# ML estimates for real and hypothetical materials

## PdPt2 in P-3m1
ML-r2SCAN results
states at the Fermi level: 1.49 per eV per atom

## BaY₃Co₂Ru₂ intermetallic in Pm
ML-r2SCAN results
states at the Fermi level: 0.543 per eV per atom